# Approximate values from a learned model for materials that may not exist (not first-principles results)

Formula	Space group	System	Method	Heat of solution ΔH_sol from the pure element [eV]
lanthanum	No. 194	dilute-limit Sr incorporation	ML-DFT (r2SCAN)	0.42
yttrium	No. 229	dilute-limit Mn incorporation	ML-DFT (r2SCAN)	0.47
Nb	Im-3m	dilute Zr solute	ML-DFT (r2SCAN)	0.41